Estimates, from a fitted model

# ML-estimated lattice contribution to the thermal conductivity [W m⁻¹ K⁻¹]; ML-estimated polycrystalline shear modulus [gigapascals]; ML-estimated maximum zone-centre phonon frequency [THz]; ML-estimated Debye temperature [kelvin]; ML-estimated heat of formation [eV/at.]
Ag5MgAs = 0.92 26.2 6.16 200 -0.11
ScPdGe0.9Si0.1 = 3.51 60 9.14 330 -0.99
titanium lead fluoride Ti0.1Pb0.9F4 = 1.01 16.7 19.4 220 -2.01
Cs2Se (dicesium selenide) = 0.83 5.8 3.06 110 -1.32
SnCu3P7 = 3.94 48.7 13.4 390 -0.16
Ba(FeP3)4 = 11.9 117 15.1 650 -0.55
CaZn2Bi2 = 1.91 17.6 5.51 190 -0.40
iron nickel antimonide Fe0.01Ni0.99Sb2 = 4.80 44.6 7.28 270 -0.23
InAs0.22P0.78 = 32.8 32.8 9.72 290 -0.35
Sc4SbO4 = 4.74 56 17.5 460 -3.10
ordered Hg0.25Cd0.75S = 2.32 17.2 9.19 200 -0.63
CoSb6Pd = 2.43 39.1 6.78 240 -0.21
platinum rhodium selenide Pt0.995Rh0.005Se2 = 14.5 29.0 6.83 200 -0.36
cubic europium barium iron antimonide Eu0.736Ba0.184Fe4Sb12.04 (Im-3, cubic) = 1.56 52 7.53 280 -0.21
niobium cobalt ruthenium antimonide Nb0.86Co0.95Ru0.05Sb = 3.71 70 8.28 350 -0.33
copper indium aluminum telluride CuIn0.86Al0.14Te2 = 3.71 20.2 8.07 200 -0.35
cubic SiCu6WS8 (F-43m, cubic) = 3.08 27.5 16.6 280 -0.53
Ba5In2Al6 = 1.60 21.8 7.88 230 -0.36
NaGdTe4 = 1.07 16.1 5.76 180 -1.00
ZrSeTe = 2.96 21.8 7.35 200 -1.26
Cs3Ga2Te2I3Cl9 = 0.50 6.4 9.98 130 -1.28
Sb4GeS7 = 1.03 18.5 10.6 230 -0.30
Ca0.23Ba0.69Ni4Sb12.04 = 1.98 43.5 6.93 260 -0.28
Ca(HgSb)2 = 0.80 15.4 4.68 160 -0.39
strontium gallium antimonide Sr5Ga2Sb6 = 0.96 22.8 5.96 220 -0.90
silver mercury zirconium telluride Ag2HgZrTe4 = 0.361 11.7 6.32 130 -0.43